Surrogate-model predictions

Crystal & Symmetry & System & Method & Remark & Result \\
\hline
wurtzite GaN & - & Hf at a site normally held by Ga and C on the Ga sublattice side by side & ML-predicted HSE06 & - & binding energy for C_Ga(+1) + Hf_Ga(+1) + e⁻ → C_Ga–Hf_Ga(+1) 0.55 eV \\
zinc-blende GaAs & - & N at a site normally held by As with the P-on-As substitution as its nearest neighbour & ML-HSE06 & - & stabilization energy of the pair in N_As(0) + P_As(0) → N_As–P_As(0) -0.02 eV \\
monoclinic HfO2 & - & extra, interstitial N atom beside substitutional Cd on the Hf sublattice & ML-estimated HSE06 & - & binding energy (positive if they attract) (Cd_Hf(-2) + N_i(-1) → Cd_Hf–N_i(-3)) -0.2 eV \\
zircon, ZrSiO4 & - & P on Si's site next to Te on O's site & estimated HSE06 & shallow levels aren't counted & transition level above valence band (+3/+1) 1.22 eV \\
ZnO & P63mc & cobalt migration by the interstitial mechanism, wurtzite, charge 0 & estimated r2SCAN & - & migration barrier 0.45 eV \\
2H-MoS2 & - & Cl on S's site next to interstitial Cl & surrogate HSE06 & - & reaction energy gain for Cl_S(+1) + Cl_i(0) → Cl_S–Cl_i(+1) 0.45 eV \\
monoclinic ZrO2 & - & substitutional Hf on the Zr sublattice next to a N interstitial & estimated HSE06 & - & neutral complex dissociation energy -0.01 eV \\
α-Al2O3 & - & Ca at an Al site paired with an O atom occupying an Al site & ML-estimated HSE06 & shallow levels aren't counted & +3/+2 charge-state transition energy above the VBM 0.11 eV \\
beta-Ga2O3 & - & interstitial Co and an interstitial Be atom on neighbouring sites & ML-estimated HSE06 & - & energy lowering upon pairing, Be_i(0) + Co_i(+1) → Be_i–Co_i(+1) 0.28 eV \\
CaF2 & Fm-3m & +3 state of Au in interstitial configuration, fluorite-type & ML-predicted r2SCAN & - & migration barrier 2.14 eV \\
tetragonal SrTiO3 & - & Mo substituting for Ti paired with a Cu interstitial & surrogate HSE06 & shallow levels aren't counted & E(+4/+3) − E_VBM 1.41 eV \\
zinc-blende ZnS & F-43m & Cl substituting for S paired with a Zr_Zn substitution & surrogate HSE06 & shallow levels aren't counted & transition level above valence band (+3/+1) 1.61 eV \\
zinc-blende GaP & - & Ca_Ga substitution paired with Si in place of one Ga atom & ML-estimated HSE06 & - & Fermi-level-dependent binding energy at the conduction band's bottom 0.46 eV \\
anatase TiO2 & - & substitutional W on the Ti sublattice paired with an extra, interstitial Cl atom & ML-estimated HSE06 & - & binding energy of the +2 complex 0.01 eV \\
4H-SiC & P63mc & single Ga atom replacing C next to a single F atom replacing Si & ML-predicted HSE06 & shallow levels aren't counted & transition level above valence band (0/-1) 2.34 eV \\
MgO & Fm-3m & F on O's site next to Zr on Mg's site & surrogate HSE06 & shallow levels aren't counted & +2/+1 charge-state transition energy above the VBM 4.74 eV \\
h-BN & P63/mmc & Cu-on-B substitution directly beside one Si atom in place of a host B atom & ML-estimated HSE06 & shallow levels aren't counted & transition level below conduction band (-1/-2) 0.52 eV \\
bulk 2H-WSe2 & - & Cu_W-Re_W complex & surrogate HSE06 & - & stabilization energy of the pair in Cu_W(-2) + Re_W(+1) → Cu_W–Re_W(-1) 0.97 eV \\
crystalline InGaZnO4, with Ga and Zn ordered in rows & - & titanium replacing a zinc atom next to a vacancy on the zinc site & estimated HSE06 & - & binding energy for Ti_Zn(+2) + v_Zn(-2) → Ti_Zn–v_Zn(0) 1.81 eV \\
orthorhombic YF3 & - & +4 state of mobile interstitial Hf & ML-estimated r2SCAN & - & rate-limiting migration barrier 2.41 eV \\
HfZrO4 & Pc & Ba on Zr's site next to interstitial Li, an ordered alloy & estimated HSE06 & - & binding energy (positive if they attract) (Ba_Zr(-2) + Li_i(+1) → Ba_Zr–Li_i(-1)) 0.55 eV \\
A-La2O3 & - & Ge on La's site next to K on La's site & ML-HSE06 & - & association energy for Ge_La(-3) + K_La(-2) → Ge_La–K_La(-5) -0.47 eV \\
zinc-blende ZnSe & - & Mn at an interstitial site directly beside Ga at a site normally held by Se & surrogate HSE06 & - & binding energy with the Fermi level at the valence band's top 0.24 eV \\
wurtzite AlN & - & nearest-neighbor pair of interstitial Na and In substituting for Al & ML-predicted HSE06 & - & binding energy (positive if they attract) (In_Al(0) + Na_i(+1) → In_Al–Na_i(+1)) 0.09 eV \\
cubic diamond (C) & - & interstitial C and Si substituting for C side by side & estimated HSE06 & shallow levels aren't counted & transition level above valence band (-1/-2) 4.59 eV \\
quartz (SiO2) & P3221 & interstitial Be next to interstitial K & surrogate HSE06 & - & complex binding energy for total charge +1 0.91 eV \\
silicon & - & F on Si moving with a neighbouring V_Si in charge state +1 & ML-predicted HSE06 & - & migration barrier 2.43 eV \\
TiC & Fm-3m & Sn on Ti moving with a neighbouring V_Ti, rock-salt & ML-predicted r2SCAN & - & hopping barrier for long-range diffusion 5.28 eV \\
zinc-blende SiGe & F-43m & nearest-neighbour pair of substitutional W on the Ge site and one F atom in an interstitial position, an ordered alloy & estimated HSE06 & - & binding energy for W_Ge(+2) + F_i(-1) → W_Ge–F_i(+1) 1.06 eV \\
zinc-blende AlAs & - & Ag replacing an Al atom paired with a Ga_Al substitution & ML-predicted HSE06 & shallow levels aren't counted & +1/0 thermodynamic level (from VBM) 0.12 eV \\
rutile GeO2 & - & Be_Ge-Lu_Ge complex & estimated HSE06 & - & neutral-state association energy 1.68 eV \\
zircon-type hafnium orthosilicate & - & pair made of a K interstitial defect and a vanadium interstitial defect & ML-HSE06 hybrid DFT & - & binding energy E_b (Kᵢ⁺ + vanadiumᵢ²⁺ -> (Kᵢ–vanadiumᵢ)³⁺, positive means attraction) -0.58 eV \\